compound & symmetry & system & method & energy of formation [eV] \\
\hline
GaAlN2 & P-4m2 & neutral Ga vacancy, Ga-rich & ML-r2SCAN & 7.56 \\
AuNi$_7$Si$_8$ & P-1, triclinic & neutral Au vacancy (V$_{\mathrm{Au}}$), Au-rich & ML-r2SCAN & 1.00 \\
Mg$_{15}$CuO$_{16}$ & P4/mmm, tetragonal & neutral O vacancy (V$_{\mathrm{O}}$), O-rich & ML-r2SCAN & 5.06 \\
FeCr$_2$Se$_4$ & C2/m, monoclinic & neutral Fe vacancy (V$_{\mathrm{Fe}}$), Fe-rich & ML-r2SCAN & 0.42 \\
TaVSi & P4/nmm & neutral Si vacancy, Si-rich & ML-r2SCAN & 4.02 \\
HfV$_{15}$B$_{16}$ & Pmm2, orthorhombic & neutral B vacancy (Vac$_{\mathrm{B}}$), B-rich & ML-r2SCAN & 2.36 \\
Ac$_2$CoCu$_3$As$_6$Pd$_2$ & R-3m, rhombohedral & neutral Pd vacancy (V$_{\mathrm{Pd}}$), Pd-rich & ML-r2SCAN & 1.02 \\
Nb$_2$Te & C2/m, monoclinic & neutral Te vacancy (V$_{\mathrm{Te}}$), Te-rich & ML-r2SCAN & 3.06 \\
Na2SeO3 & P-3 & neutral Se vacancy, Se-rich & ML-r2SCAN & 4.64 \\
KTaB$_2$O$_6$ & Cmc2$_1$, orthorhombic & neutral O vacancy (V$_{\mathrm{O}}$), O-rich & ML-HSE06 & 5.87 \\
MgCN$_2$ & P-1, triclinic & neutral Mg vacancy (V$_{\mathrm{Mg}}$), Mg-rich & ML-r2SCAN & 6.88 \\
Mg$_2$Cd$_2$ZnTe$_5$ & I-4m2, tetragonal & neutral Zn vacancy (V$_{\mathrm{Zn}}$), Zn-rich & ML-r2SCAN+rVV10 & 3.01 \\
Bi3B3Sb5AsC3 & P-4m2 & neutral Sb vacancy, Sb-rich & ML-r2SCAN & 1.77 \\
Mn$_3$Pd & Pmmm, orthorhombic & neutral Pd vacancy (V$_{\mathrm{Pd}}$), Pd-rich & ML-r2SCAN & 2.43 \\
HfMg$_6$Mn$_9$Al$_4$Pt$_2$ & P4/nbm, tetragonal & neutral Hf vacancy (V$_{\mathrm{Hf}}$), Hf-rich & ML-r2SCAN & 2.28 \\
Sc$_5$Sn$_2$Se$_2$ & Cmce, orthorhombic & neutral Sn vacancy (V$_{\mathrm{Sn}}$), Sn-rich & ML-r2SCAN & 3.02 \\
Hf25Pd27Ge26 & R3 & neutral Hf vacancy, Hf-rich & ML-r2SCAN & 1.48 \\
YRh$_3$Ru$_4$O$_{14}$ & R-3m, rhombohedral & neutral O vacancy (V$_{\mathrm{O}}$), O-rich & ML-r2SCAN & 3.17 \\
ZnGa$_2$As$_2$S & Imm2, orthorhombic & neutral S vacancy (V$_{\mathrm{S}}$), S-rich & ML-r2SCAN+rVV10 & 3.83 \\
Ca$_2$MnIr$_3$Ge$_4$ & P-4m2, tetragonal & neutral Mn vacancy (V$_{\mathrm{Mn}}$), Mn-rich & ML-r2SCAN & 1.07 \\
YPa$_3$N$_6$ & Ia-3, cubic & neutral Y vacancy (V$_{\mathrm{Y}}$), Y-rich & ML-r2SCAN & 9.57 \\
GaN & Fm-3m, cubic & neutral Ga vacancy (V$_{\mathrm{Ga}}$), Ga-rich & ML-r2SCAN & 3.41 \\
C7H8O2Se & P21/c & neutral O vacancy, O-rich & ML-r2SCAN+rVV10 & 2.30 \\
Li$_2$CoCrS$_4$ & C2/m, monoclinic & neutral Li vacancy (V$_{\mathrm{Li}}$), Li-rich & ML-r2SCAN & 2.82 \\